Machine-learning estimates, not calculations

Q: What does estimated r2SCAN+rVV10 give for F-43m LiAlSi(100) on Fm-3m MgO(100)?
A: The work of separation is 1 J/m².

Task: estimate the estimated r2SCAN+rVV10 result for the BaF<sub>2</sub> (110) [Fm-3m]/ZrO<sub>2</sub> (100) [P4<sub>2</sub>/nmc] interface.
Answer: work of separation 0.97 J/m²

Task: estimate the estimated r2SCAN+rVV10 result for the PtSn (10-11) [P6<sub>3</sub>/mmc]/CuGaO<sub>2</sub> (01-12) [R-3m] interface (remark: this method failed a lab check: work of separation).
Answer: work of separation 1.17 J/m²

Q: What does estimated r2SCAN+rVV10 give for the KCuO<sub>2</sub> (110) [Cmcm]/Ag<sub>2</sub>GeS<sub>3</sub> (100) [Cmc2<sub>1</sub>] interface?
A: The work of separation is 0.35 J/m².

Task: estimate the estimated r2SCAN+rVV10 result for P63/mmc Ti(0001) on Cmcm HfGe2(021).
Answer: work of separation 3.74 J/m²

Task: estimate the estimated r2SCAN+rVV10 result for the PaAs (100) [Fm-3m]/TlAlF<sub>4</sub> (001) [P4/mmm] interface (remark: this method failed a lab check: work of separation).
Answer: work of separation 0.29 J/m²

Task: estimate the estimated r2SCAN+rVV10 result for the PtSn (10-11) [P6<sub>3</sub>/mmc]/Bi<sub>2</sub>O<sub>2</sub>Te (103) [I4/mmm] interface (remark: this method failed a lab check: work of separation).
Answer: work of separation 1.34 J/m²

Task: estimate the estimated r2SCAN+rVV10 result for Pnma Ni3B(001) on Pnma SrIn2O4(101) (remark: this method failed a lab check: work of separation).
Answer: work of separation 1.77 J/m²

Task: estimate the estimated r2SCAN+rVV10 result for the Ta (100) [Im-3m]/TiRe (100) [Pm-3m] interface.
Answer: work of separation 5.73 J/m²

Task: estimate the estimated r2SCAN+rVV10 result for Fm-3m ScB12(110) on P-6m2 TaN(11-20).
Answer: work of separation 4.05 J/m²

Q: What does estimated r2SCAN+rVV10 give for the CoAl (110)–Sr-terminated SrZrO<sub>3</sub> (101) (orthorhombic perovskite structure) interface (remark: this method failed a lab check: a work of adhesion's change between two substrates)?
A: The work of separation is 1.24 J/m².

Task: estimate the estimated r2SCAN+rVV10 result for the CuAu (110) [P4/mmm]/RbTmS<sub>2</sub> (0001) [R-3m] interface (remark: this method failed a lab check: work of separation).
Answer: work of separation 0.39 J/m²